A fitted model's guesses (not simulated directly)

ML-HSE06 + spin-orbit coupling gives In0.0625Al0.625Ga0.3125N/In0.25Al0.125Ga0.625N on AlN(0001) (remark: this method failed a lab check) an Ec(second layer) - Ec(first layer) of -1.08 eV.